Calculated results with some random noise added

Calculations on the Cl_O-La_Zr pair in monoclinic ZrO2 [P21/c] with approximate HSE06 yield a binding energy at E_F = the conduction band's bottom of 0.39 eV.
With approximate HSE06, we obtain for the C_O-Sn_Si pair in alpha-quartz SiO2 [P3221] a binding energy associated with C_O(0) + Sn_Si(0) → C_O–Sn_Si(0) of 0.49 eV.
With approximate HSE06, we obtain for a complex of Al substituting for Si and Sc substituting for Si at nearest-neighbour separation in 4H-SiC a binding energy of the 0 complex of 0.57 eV.
Calculations on a single Ta atom replacing Hf with substitutional Zr on the Hf site as its nearest neighbour in monoclinic HfO2 with approximate HSE06 yield a binding energy (positive if they attract) (Fermi level at the conduction band's bottom) of 0.17 eV.
With approximate HSE06, we obtain for the Zn_Ga-Ga_i complex in monoclinic Ga2O3 a binding energy with pair and constituents neutral of 4.11 eV.